Sr2Pt3CuAl4 [P-4m2] was studied in ML-r2SCAN meta-GGA, where its energy of formation equals -0.87 eV per atom.